Estimates for ideal, clean interfaces

- YGe(001) [Cmcm]/barium carbonate (100) [Pnma] junction: ML-estimated r²SCAN+rVV10 (remark: this method failed a lab check: work of separation) work of separation 0.86 J/m2
- silicon carbide (110) [F-43m]/manganese sulfide (100) [Fm-3m] junction: ML-estimated r²SCAN+rVV10 work of separation 1.23 J/m2
- Pmmn CuTe(001) on I41/amd YSi2(101): ML-estimated r²SCAN+rVV10 work of separation 0.89 J/m2
- iridium oxide (101) [P4<sub>2</sub>/mnm]/nickel nitride (0001) [P6<sub>3</sub>22] junction: ML-estimated r²SCAN+rVV10 work of separation 3.33 J/m2
- beryllium selenide (100) [F-43m]/Bi<sub>12</sub>GeO<sub>20</sub>(100) [I23] junction: ML-estimated r²SCAN+rVV10 work of separation 1.55 J/m2
- molybdenum(110) deposited on Hf-terminated hafnium diboride (0001): ML-estimated r²SCAN+rVV10 (remark: this method has passed no lab check, and failed one on pairs that react) work of separation 5.03 J/m2
- I4/mcm Ta2B(101) on I4/mcm W2B(101): ML-estimated r²SCAN+rVV10 work of separation 7.54 J/m2
- TaMoN(001) [P4/nmm]/TaNi<sub>3</sub>(010) [Pmmn] junction: ML-estimated r²SCAN+rVV10 work of separation 3.68 J/m2